Machine-learning estimates, not calculations

Q: What does ML-estimated HSE06 give for the first-neighbour pair formed by the Zn vacancy and a single Zr atom replacing Zn in zinc-blende ZnSe (remark: shallow levels aren't counted)?
A: The CBM-referenced depth of ε(+1/0) is 2.31 eV.

Task: estimate the surrogate HSE06 result for the nearest-neighbour configuration of the Ga vacancy and substitutional La on the In site in crystalline InGaZnO4, with Ga and Zn ordered in rows.
Answer: binding energy (Fermi level at mid-gap) 0.5 eV

Task: estimate the ML-HSE06 result for interstitial Li and N at an interstitial site side by side in wurtzite GaN.
Answer: binding energy of the pair in charge state +1 0.52 eV

Task: estimate the ML-estimated HSE06 result for the Mn_In substitutional defect and Sr at a site normally held by In side by side in zinc-blende InP.
Answer: binding energy of the -1 complex 0.25 eV